1. chromic anhydride (P2₁/m): ML-r2SCAN+rVV10 hole mass 3.4 mₑ
2. BaMgV2Ag2F12 (C2), at 300 K: ML-r2SCAN+U isotopically pure κ_ph 0.86 W/(m K)
3. Ba2SeTe (R-3m): ML-r2SCAN+rVV10 (remark: without LO-TO splitting) maximum zone-center phonon frequency (no LO-TO splitting) 133 cm⁻¹
4. Pnma SrZrO3(001) on P4/mmm PdHg(110): ML-r2SCAN+rVV10 (remark: this method failed a lab check) separation work 0.99 J/m^2